These calculated values have been blurred a little, so none is exact

Crystal & Case & Functional & Binding energy E$_{b}$ for E$_{F}$ at the CBM (positive = bound) [eV] \\
\hline
zinc-blende gallium monoarsenide & Sn$_{Ga}$-Mg$_{Ga}$ associate & approximate HSE06 & 0.08 \\